Estimates for ideal, clean interfaces

We ran surrogate r2SCAN+rVV10 on Fm-3m Pt(111) on F-43m TiPtGe(100) (remark: this method failed a lab check: work of separation) and found that its ideal work of separation is 4 J m⁻².